Machine-learning estimates for known or invented materials

Within ML-r²SCAN+rVV10 with HSE06 band edges, interstitial O in C11H10N4O (Aea2) (remark: further charges may be stable) is found to have a charge-state transition level (0/−) referenced to the VBM of 2.70 eV.
Fd-3m YNi2(110)/P3121 AlPO4(0001) was studied in ML-r²SCAN+rVV10 with HSE06 band edges (remark: this method failed a lab check), where its barrier height ΦBn equals 2.17 eV.
non-crystalline Se0.67Si0.17Te0.16 was studied in ML-HSE (remark: a learned potential made the glass), where its predicted electronic gap not counting tail states equals 2.13 eV.
Within ML-HSE, monoclinic Mg2PbTi2O8 (C2/m, #12) is found to have a predicted bandgap energy of 3.56 eV.
Within ML-r²SCAN, monoclinic Hf2Ta4C5 (C2/c, #15) is found to have a modulus of rigidity of 178 GPa.
Within ML-r²SCAN with HSE06 band edges, Mg on the Ga site (MgGa) in orthorhombic AgCd2GaS4 (Pmn21, #31) (under the most favorable growth conditions for the defect) (remark: further charges may be stable) is found to have a formation energy ΔEf with the Fermi level at the center of the bandgap of 0.50 eV.
Within an ML model of an optimally tuned hybrid with spin-orbit coupling, tetragonal ordered Ba0.25Sr0.75SnO3 (P4/mmm, #123) is found to have a predicted bandgap energy of 3.90 eV.
Within ML-HSE, Na on the Hg site (NaHg) in orthorhombic Hg2BeTe3 (Cmc21, #36) (remark: further charges may be stable) is found to have a charge-state transition level (0/−) referenced to the VBM of 0.00 eV.